Estimates, from a fitted model

# ML-estimated band-gap energy [eV]
LaNd3O6 = 4.86
P6/mmm Li2.9Na0.1P = 2.03
Rb2AgBr2I = 3.35
In2Al3N5 = 3.23
P21/c CaV2ZnO7 = 2.67
EuMg3Fe4O12 = 1.01
LiZn1.96Cu0.04GaO4 = 3.62
Na3V2AsS11 = 1.73
Zn2.73Al0.18C0.05N1.95 = 1.87
P-3m1 CdMg2N2 = 1.95
Ag2EuGe0.8Si0.2Se4 = 1.79
Hg4GeSe6 = 0.95
Sc0.1Ca2.9Ce2O8 = 3.39
K2CuGa3S6 = 2.44
PbFe2Se2O = 0.73
KLaGeO4 = 5.46